Estimated by a model fitted to DFT

| Crystal | Functional | Remark | W_sep [J/m²] |
|---|---|---|---|
| bcc Li(100) on a hexagonal Co(0001) substrate | estimated r2SCAN+rVV10 | - | 2.22 |
| rhombohedral Al4C3(0001) on a cubic K2O(111) substrate | estimated r2SCAN+rVV10 | - | 0.38 |
| Cd(0001) on MoB(112) (α-MoB structure) | estimated r2SCAN+rVV10 | this method has passed no lab check, and failed one on pairs that react | 1.86 |
| rhombohedral NaHF2(01-12) on an orthorhombic PtF4(110) substrate | estimated r2SCAN+rVV10 | - | 0.87 |
| trigonal CaO2H2(0001) on a tetragonal La2Pd2O5(110) substrate | estimated r2SCAN+rVV10 | - | 0.97 |
| Fm-3m Cu(100) on Fm-3m Pb(111) | estimated r2SCAN+rVV10 | - | 1.98 |
| tetragonal CuAu(110) on a tetragonal Rb2HgO2(001) substrate | estimated r2SCAN+rVV10 | this method failed a lab check: work of separation | 0.36 |
| rhombohedral PdCoO2(01-15) on a L21 Co2MnAl(100) substrate | estimated r2SCAN+rVV10 | - | 3.95 |